Surrogate-model predictions for known or invented materials:

orthorhombic AgCa2O(BO3) (Pbca, No. 61) by ML-HSE06 hybrid DFT -> estimated E_gap 3.69 eV
fcc aluminum, dilute As dopant by ML-r2SCAN meta-GGA -> heat of solution ΔH_sol from the pure element 0.78 eV
β-Al1.25In0.25Ga0.5O3–β-AlInxGa1−xO3 (x = 0.25) heterointerface, coherently strained to (001)-oriented β-Al1.5In0.25Ga0.25O3 by an ML model of a dielectric-dependent hybrid + spin-orbit coupling (remark: this method failed a lab check) -> CBM of the second layer relative to the first layer -0.13 eV
orthorhombic LaRhGa2 (Cmcm, No. 63) by ML-r2SCAN+rVV10 -> incompressibility 92 GPa